Approximate values from a learned model for known or invented materials

Within ML-r2SCAN, La₂OSe₂ in P2₁/c, no. 14 is found to have a frequency of the highest phonon mode of 431 cm^-1.

NiBOF3 in P21/c was studied in ML-r2SCAN, where its frequency of the highest phonon mode equals 1391 cm^-1.

Ge₃PbO₄ in C2/m, no. 12 was studied in ML-r2SCAN, where its frequency of the highest phonon mode equals 728 cm^-1.

Within ML-r2SCAN+rVV10, MnNS3 in R-3 is found to have a frequency of the highest phonon mode of 1150 cm^-1.

Ba₂InAs₂F in P4₂/mcm, no. 132 was studied in ML-r2SCAN, where its frequency of the highest phonon mode equals 303 cm^-1.

C₁₂H₂₁NO₂ in P1̄, no. 2 was studied in ML-r2SCAN+U, where its frequency of the highest phonon mode equals 3276 cm^-1.

Ca10RhAl3 in P63/mmc was studied in ML-r2SCAN, where its frequency of the highest phonon mode equals 259 cm^-1.

Within ML-r2SCAN+rVV10, Sr(H2AsO2)2 in C2/c is found to have a frequency of the highest phonon mode of 2740 cm^-1.

CsSnSb in P63mc was studied in ML-r2SCAN+rVV10, where its frequency of the highest phonon mode equals 172 cm^-1.

Pd₂CrAl in Fm3̄m, no. 225 was studied in ML-r2SCAN, where its frequency of the highest phonon mode equals 303 cm^-1.

SrTmAgSe₃ in Cmcm, no. 63 was studied in ML-r2SCAN+rVV10, where its frequency of the highest phonon mode equals 204 cm^-1.

Within ML-r2SCAN, GaBi₂O₆ in P3̄1m, no. 162 is found to have a frequency of the highest phonon mode of 590 cm^-1.

Ba₄KAuO₆ in Cmcm, no. 63 was studied in ML-r2SCAN, where its frequency of the highest phonon mode equals 582 cm^-1.

Within ML-r2SCAN, Ce₂Te₇O₁₇Cl₂ in P2/c, no. 13 is found to have a frequency of the highest phonon mode of 827 cm^-1.

Cr3Ge in Pm-3n was studied in ML-r2SCAN, where its frequency of the highest phonon mode equals 309 cm^-1.

Within ML-r2SCAN+rVV10, AuSe in R3̄m, no. 166 is found to have a frequency of the highest phonon mode of 231 cm^-1.

Within ML-r2SCAN+rVV10, ordered Mg₀.₇₅Cd₀.₂₅Te in P4̄3m, no. 215 is found to have a frequency of the highest phonon mode of 287 cm^-1.

Within ML-r2SCAN, Bi₃AsTe₆ in R3m, no. 160 is found to have a frequency of the highest phonon mode of 168 cm^-1.

Ag₂ZnCl₄ in Pnma, no. 62 was studied in ML-r2SCAN, where its frequency of the highest phonon mode equals 311 cm^-1.

Ca₂SeO₅ in C2/c, no. 15 was studied in ML-r2SCAN, where its frequency of the highest phonon mode equals 803 cm^-1.

Within ML-r2SCAN, Mn₃Se₂ in Pnma, no. 62 is found to have a frequency of the highest phonon mode of 242 cm^-1.

ordered Sn₀.₅Ge₀.₅P in I4̄2d, no. 122 was studied in ML-r2SCAN, where its frequency of the highest phonon mode equals 363 cm^-1.

BaZnSiB₂O₇ in P1̄, no. 2 was studied in ML-r2SCAN, where its frequency of the highest phonon mode equals 1370 cm^-1.

Within ML-r2SCAN+U, CrSnMoO6 in P42nm is found to have a frequency of the highest phonon mode of 792 cm^-1.

PdMn₂O₆ in Pmna, no. 53 was studied in ML-r2SCAN, where its frequency of the highest phonon mode equals 733 cm^-1.

ordered Si₀.₄Sn₀.₆ in P3̄1m, no. 162 was studied in ML-r2SCAN+rVV10, where its frequency of the highest phonon mode equals 392 cm^-1.

ZrPdSn in Pnma, no. 62 was studied in ML-r2SCAN, where its frequency of the highest phonon mode equals 222 cm^-1.

Within ML-r2SCAN+rVV10, ScAg₃TeSeS₄ in Cc, no. 9 is found to have a frequency of the highest phonon mode of 345 cm^-1.

NiCr₂TiO₆ in R3, no. 146 was studied in ML-r2SCAN+U, where its frequency of the highest phonon mode equals 728 cm^-1.

Within ML-r2SCAN+rVV10, SnAsP in Pbam, no. 55 is found to have a frequency of the highest phonon mode of 333 cm^-1.

MnGaO₃ in P1̄, no. 2 was studied in ML-r2SCAN+U, where its frequency of the highest phonon mode equals 739 cm^-1.

ZrNb₃GaO₁₁ in Cmm2, no. 35 was studied in ML-r2SCAN, where its frequency of the highest phonon mode equals 882 cm^-1.